1. TiPd4Cu3(12-2) slab [P21/m]: ML-r2SCAN electron work function 4.73 eV
2. Sc6Pd5Al [P2/m]: ML-r2SCAN formation energy -0.83 eV per atom
3. C12H8CoN4O2(100) slab [P21/c]: ML-r²SCAN+rVV10 valence band maximum below the vacuum level 4.58 eV
4. LiURh2B8 [Pmc21]: ML-r2SCAN formation energy -0.44 eV per atom
5. film of Ni(001) on AlN(10−10): ML-r²SCAN+rVV10 with HSE06 band edges n-type Schottky barrier height 3.22 eV
6. BaAuAl [P4/nmm]: ML-r2SCAN estimated Eg 0.00 eV
7. Ba3BeP3 [P21/c]: ML-r²SCAN+rVV10 mh* 1.08 m0
8. SrMoF6 [R-3]: ML-r²SCAN+U (remark: without LO-TO splitting) highest-frequency Γ mode without LO–TO splitting 609 1/cm
9. monolayer HfSe2 on Ta2Se: ML-r²SCAN+rVV10 work of separation without relaxation 0.38 J/m2
10. Cs2Al2O(OH)6 [Aea2]: ML-r²SCAN, quasi-harmonic to first order average linear CTE at 300 K (r2SCAN) 23.7 ×10⁻⁶ K⁻¹
11. non-crystalline Ga10Ge3Sb3Te84: ML-r²SCAN+D3 (remark: a learned potential made the glass) estimated bandgap without tail states 0.87 eV
12. crystalline NbMgN2 electrode on a-HfO2, with 7 O/nm² at the interface: ML-r2SCAN (remark: a learned potential made the glass) ideal work of separation with unrelaxed surfaces 4.23 J/m2
13. film of CsCl-type TmTl(111) on orthorhombic CaBr2(100): ML-r²SCAN+rVV10 with HSE06 band edges (remark: this method failed a lab check; 4f levels left out) n-type Schottky barrier height 1.70 eV
14. Hf3Mg2Sc [Amm2]: ML-r²SCAN+rVV10 estimated Eg 0.00 eV
15. orthorhombic KNbO3(100)/tetragonal W2B(001) interface: ML-r²SCAN+rVV10 (remark: this method failed a lab check) work per unit area to separate the interface into two free surfaces 1.35 J/m2
16. InP/In0.3125Al0.6875As on GaSb(001): ML-HSE06 + SOC (remark: this method failed a lab check) CBO (In0.3125Al0.6875As relative to InP) 0.41 eV
17. ZrAlGa [I4/mmm]: ML-r2SCAN compression modulus 112 GPa
18. Sr2MgPt2Sn3 [Cm]: ML-r2SCAN ωp 3.76 eV
19. film of hexagonal SrAg5(0001) on 1:2 ordered perovskite Ba3MgNb2O9(11-20): ML-r²SCAN+rVV10 with HSE06 band edges (remark: this method failed a lab check) n-type Schottky barrier height 0.27 eV
20. Cs3AgSn4(001) slab [Pmmn]: ML-r²SCAN+rVV10 surface energy per unit area 0.24 J/m2
21. RbGd2As2PbIO14 [P21/c]: ML-HSE06 (remark: without LO-TO splitting) highest-frequency Γ mode without LO–TO splitting 932 1/cm
22. Pa3Ga3Ag6Pt14 [Cm], neutral Pa vacancy, Pa-rich: ML-r2SCAN E_f 4.05 eV
23. V4In3Se2S4 [Fd-3m]: ML-r²SCAN+D4 compression modulus 64 GPa
24. crystalline Nb3HfN4 electrode on a-ZrO2: ML-r2SCAN (remark: a learned potential made the glass; this method failed a lab check) effective work function 3.60 eV